Neural-network predictions for possibly hypothetical materials (not first-principles results)

| Compound | Symmetry | Method | Mean lattice thermal conductivity with one isotope of each element at 300 K by the Boltzmann equation in r2SCAN [W/(m K)] |
|---|---|---|---|
| K-Zn-Sn-Au compound K$_3$Zn$_2$Sn$_2$Au | Pnma | ML-r2SCAN+rVV10 | 0.69 |